Ge2H7GdO8S in P-1 by ML-r2SCAN+rVV10 shifted to the HSE06 gap → photovoltaic efficiency limit of a 0.5 μm film from direct optical transitions 0.0 %
lanthanum titanium osmium oxide La7Ti4OsO21 in P3c1 by ML-r2SCAN+U shifted to the HSE06 gap → 589 nm refractive index 2.33
Y-Fe-Mg compound Y2FeMg10 in Pbam by ML-r2SCAN → worst-axis ρ_0λ 30.2 ×10⁻¹⁶ Ω m²
cesium rubidium oxide CsRbO in R3m by ML-r2SCAN+rVV10 shifted to the HSE06 gap → absorption threshold for vertical transitions at α = 10 μm⁻¹ 3.66 eV
yttrium copper selenide YCu3Se3 in P-31m by ML-r2SCAN → phonon free energy at 1000 K -460 meV atom⁻¹
manganese ruthenium zinc boride MnRu4ZnB2 in P-6m2 by ML-r2SCAN → total magnetic moment per atom 0.000 μB per atom
Mg3AsN in P4/mbm by ML-r2SCAN shifted to the HSE06 gap → optical anisotropy Δn (589 nm) 0.0220
strontium cadmium oxide SrCd5O6 in C2/m by ML-r2SCAN → centroid of the phonon DOS 227 cm-1
RbGeH in P2_1/m by ML-r2SCAN+rVV10 → phonon free energy at 100 K 70.9 meV atom⁻¹
strontium cobalt zinc phosphide Sr3Co2Zn2P4 in P-3m1 by ML-r2SCAN → intensity reflection coefficient at 650 nm 35.9 %
MgSi2S5 in P1 by ML-r2SCAN+rVV10 → crystallographic density D_x 2.25 g/cm3
titanium tungsten nitride Ti5W2N5 in I4/mmm by ML-r2SCAN → elastic modulus (E) 427 GPa